Surrogate-model predictions

ML-r²SCAN+rVV10 run on PrMg2(111) [Fd-3m] covered by Hf3Te2(001) [I4/mmm] finished: interfacial work of separation = 1.1 J/m²
ML-r²SCAN+rVV10 run on FeCo(110) [Pm-3m] covered by LuIr2(100) [Fd-3m] finished: interfacial work of separation = 4 J/m²
ML-r²SCAN+rVV10 run on SrN2O6(100) [Pa-3] covered by MgO(100) [Fm-3m] finished: interfacial work of separation = 0.4 J/m²
ML-r²SCAN+rVV10 run on BaAg5(0001) [P6/mmm] covered by Ti8C5(01-15) [R-3m] finished: interfacial work of separation = 2.3 J/m²